# Learned estimates of DFT results for known or invented materials

[ML-r2SCAN] CaHgMg₂O₄ (space group P1) (remark: without LO-TO splitting): ω_max(Γ) = 610 1/cm
[ML-r2SCAN on a learned potential's paths] GaMoN₂ (space group P4/mmm), nitrogen vacancy migration, path: the easiest: migration energy ΔEm = 1.40 eV